Surrogate-model predictions

| formula | method | remark | result |
|---|---|---|---|
| P-6m2 WN(10-10) on I4/mmm In(001) | ML-r²SCAN+rVV10 | - | ideal work of separation (W_sep) 1.13 J/m2 |
| Fd-3m NdPt2(110) on P2/c Lu2WO6(101) | ML-r²SCAN+rVV10 | this method failed a lab check: work of separation | ideal work of separation (W_sep) 2.08 J/m2 |
| triclinic Bi4O7(100)/trigonal Pr2O3(0001) | ML-r²SCAN+rVV10 | - | ideal work of separation (W_sep) 1.73 J/m2 |
| Pm-3m TiTc(100) on I4/mcm Ta2B(211) | ML-r²SCAN+rVV10 | - | ideal work of separation (W_sep) 5.44 J/m2 |
| Fm-3m HfC(100) on I4/mcm TlInSe2(100) | ML-r²SCAN+rVV10 | this method failed a lab check: work of separation | ideal work of separation (W_sep) 0.58 J/m2 |
| P6/mmm BaAg5(10-10) on Pm-3m LaSn3(111) | ML-r²SCAN+rVV10 | - | ideal work of separation (W_sep) 1.31 J/m2 |
| fcc Al(100)/cubic TbHg(111) | ML-r²SCAN+rVV10 | - | ideal work of separation (W_sep) 2.16 J/m2 |
| rhombohedral B13C2(0001)/rhombohedral MgPSe3(0001) | ML-r²SCAN+rVV10 | this method failed a lab check: work of separation | ideal work of separation (W_sep) 1.69 J/m2 |
| rock-salt KF(100)/tetragonal WO3(001) | ML-r²SCAN+rVV10 | - | ideal work of separation (W_sep) 0.14 J/m2 |
| oP10-CrB4(101)/trigonal Rb2PtC2(10-10) | ML-r²SCAN+rVV10 | this method failed a lab check: work of separation | ideal work of separation (W_sep) 0.72 J/m2 |
| Mn5Si3-type Y5Si3(0001)/tetragonal YB4(100) | ML-r²SCAN+rVV10 | - | ideal work of separation (W_sep) 3.16 J/m2 |
| Pnma SrNbO3(100) on P-4m2 CdZnTe2(100) [zincblende (110)] | ML-r²SCAN+rVV10 | this method failed a lab check: work of separation | ideal work of separation (W_sep) 1.02 J/m2 |
| trigonal Sb2Te(0001)/rhombohedral Bi2Te2Se(0001) | ML-r²SCAN+rVV10 | this method failed a lab check: work of separation | ideal work of separation (W_sep) 0.36 J/m2 |
| Fm-3m TaN(100) on Pnnm OsSb2(101) | ML-r²SCAN+rVV10 | this method failed a lab check: work of separation | ideal work of separation (W_sep) 2.28 J/m2 |
| hexagonal Ti2AlC(0001)/ilmenite-type CaSnO3(10-14) | ML-r²SCAN+rVV10 | this method failed a lab check: work of separation | ideal work of separation (W_sep) 3.75 J/m2 |
| cubic YB6(111)/TaN(10-10) (P-62m) | ML-r²SCAN+rVV10 | - | ideal work of separation (W_sep) 3.62 J/m2 |
| fcc Ag(111)/β-Mo2N(101) | ML-r²SCAN+rVV10 | - | ideal work of separation (W_sep) 2.84 J/m2 |
| B2 HoRh(110)/cubic NaF(100) | ML-r²SCAN+rVV10 | this method failed a lab check: work of separation | ideal work of separation (W_sep) 0.75 J/m2 |
| cubic LaTe(100)/monoclinic Al2O3(100) | ML-r²SCAN+rVV10 | this method failed a lab check: work of separation | ideal work of separation (W_sep) 0.43 J/m2 |
| cubic TaN(100)/tetragonal HfH2(101) | ML-r²SCAN+rVV10 | - | ideal work of separation (W_sep) 1.82 J/m2 |
| trigonal ZrS2(0001)/orthorhombic PbO(100) | ML-r²SCAN+rVV10 | - | ideal work of separation (W_sep) 0.29 J/m2 |
| hexagonal MgTe(10-10)/orthorhombic Sn2S3(001) | ML-r²SCAN+rVV10 | - | ideal work of separation (W_sep) 0.26 J/m2 |
| Al(111) on PtCoO2(11−20) (delafossite structure) | ML-r²SCAN+rVV10 | this method has passed no lab check, and failed one on pairs that react | separation work 3.31 J/m2 |
| monoclinic CoGe(001)/cubic La(111) | ML-r²SCAN+rVV10 | - | ideal work of separation (W_sep) 3.56 J/m2 |